| crystal | space group | functional | result |
|---|---|---|---|
| Ca₄MgSc₃Ag₅Sb₃ | P3m1 | ML-DFT (r2SCAN) | lowest plasmon energy 11.8 eV |
| NiZn2CrN4 | Pmn21 | ML-DFT (r2SCAN) | estimated volumetric deformation potential of the energy gap 0.47 eV |